ML-r2SCAN meta-GGA gives WN$_2$ (tungsten dinitride) (R$\bar{3}$m) (remark: without LO-TO splitting) a top optical phonon of 1185 cm⁻¹.

ML-r2SCAN meta-GGA gives Ba3ScTa2O9 (P-3m1) an estimated band gap of 0.00 eV.

ML-r2SCAN meta-GGA predicts that P$_7$Si$_{21}$Ta$_{26}$W$_{46}$ amorphous alloy (remark: a learned potential made the glass) has a formation energy of -0.02 eV/atom.

ML-RPBE predicts that the (301) surface of Mo2CoAs3 (Pnma) has an adsorption energy of Cl by RPBE of -1.16 eV.